Estimated by a model fitted to DFT

Calculations on YSF(10-10)/tetragonal PbTiO3(100) with surrogate r²SCAN+rVV10 yield a work of separation of 0.55 J/m2.
With surrogate r²SCAN+rVV10, we obtain for CrGeTe3(0001)/InGaO3(0001) a work of separation of 0.34 J/m2.
With surrogate r²SCAN+rVV10, we obtain for SrAg5(0001)/SnO2(101) (remark: this method failed a lab check: work of separation) a work of separation of 2.12 J/m2.
Calculations on P42/nmc HgI2(001) on F-43m SiC(110) with surrogate r²SCAN+rVV10 yield a work of separation of 0.62 J/m2.
Calculations on Ti2AlN(0001)/Li(100) with surrogate r²SCAN+rVV10 yield a work of separation of 1.98 J/m2.
Calculations on the interface between Au(001) and TiO2(001) (brookite type) with surrogate r²SCAN+rVV10 (remark: this method failed a lab check: a work of adhesion's change between two substrates) yield a work of separation of 0.65 J/m2.
Calculations on Na2PtO2(011)/rhombohedral Al2O3(0001) with surrogate r²SCAN+rVV10 yield a work of separation of 1.7 J/m2.
Calculations on MoSi2(110)/PrHg(100) with surrogate r²SCAN+rVV10 yield a work of separation of 2.88 J/m2.
Calculations on Tc(10-10)/ThP(100) with surrogate r²SCAN+rVV10 yield a work of separation of 2.88 J/m2.
With surrogate r²SCAN+rVV10, we obtain for Te(10-10)/SiC(110) (F-43m) a work of separation of 1.32 J/m2.
With surrogate r²SCAN+rVV10, we obtain for TaB2(0001)/NbTe2(20-1) a work of separation of 1.96 J/m2.
With surrogate r²SCAN+rVV10, we obtain for NbGa3(001)/RuAl(111) a work of separation of 4.28 J/m2.
Calculations on Ir3Si(001)/Hf5Te4(110) with surrogate r²SCAN+rVV10 yield a work of separation of 2.89 J/m2.
Calculations on LuS(100)/Li2PdO2(001) with surrogate r²SCAN+rVV10 (remark: this method failed a lab check: work of separation) yield a work of separation of 2.04 J/m2.
With surrogate r²SCAN+rVV10, we obtain for cubic HfO2(111)/BaS(100) a work of separation of 0.62 J/m2.
Calculations on hexagonal Si3N4(10-10)/BaZnF4(110) with surrogate r²SCAN+rVV10 yield a work of separation of 1.69 J/m2.